Estimates, from a fitted model

# ML-estimated formation enthalpy [eV/atom]; ML-estimated highest phonon frequency [cm-1]
manganese carbide (Mn2C6) = 0.27, 1620
Te4W3 = -0.15, 232
Sr2NiSO6 = -2.40, 1055
Fe4TeSe2O12 = -1.34, 886
AgH2IO3 = -0.52, 1996
TeP2 = -0.05, 461
intermetallic ScCd2 = -0.32, 198
Zr2AlFe3 = -0.39, 366
Ni2FeAl = -0.34, 314
CeGeF7 = -3.46, 659
TmP = -1.74, 238
CoClO = -1.01, 723
iron chromium oxide (Fe0.12Cr1.88O3) = -2.31, 682
intermetallic Fe5Sn3 = -0.03, 258
Pr3NdBr4O4 = -3.27, 490
BrHoO = -3.29, 517